ML-r²SCAN+rVV10 gives C12H9F3Y2Hf (P-1, no. 2) a formation enthalpy of -0.78 eV atom⁻¹.
ML-DFT-r2SCAN predicts that gadolinium oxytelluride (I4/mmm, no. 139) has a valence-band hole effective mass of 0.48 m₀.
ML-r²SCAN with HSE06 band edges predicts that lead on the rubidium site (Pb_Rb) in ZnPbRb2S4 (I-42m, no. 121) (growth conditions giving the lowest defect formation energy) (remark: further charges may be stable) has an E_form (E_F at midgap) of 0.54 eV.
ML-DFT-HSE06 predicts that W23MnN48 (C222, no. 21) has a predicted E_g of 0.33 eV.
ML-r²SCAN+rVV10 gives melt-quenched amorphous P-Si-Zn-Al-O (cation ratio P:Si:Zn:Al = 47:25:19:9) (remark: a learned potential made the glass) a Young's modulus of elasticity of 56 GPa.
ML-DFT-r2SCAN gives Fe64VSi63 (Pm-3m, no. 221) a predicted E_g of 0.00 eV.
ML-r²SCAN+rVV10 gives CaTlFrSe3 (C2, no. 5) a mean κ_lat at 300 K with no phonon–isotope scattering (r2SCAN phonon BTE) of 0.49 W/mK.
ML-DFT-r2SCAN predicts that a (01-13)-oriented surface of Ti2LaN3 (P-3m1, no. 164) has a work function of 2.20 eV.